Estimated by a model fitted to DFT

Within ML-predicted HSE06, N migration by the vacancy mechanism in HfO2 in Pca21 (polar orthorhombic, on O's site, paired with a vacancy of O, charge +3) is found to have a migration barrier of 1.15 eV.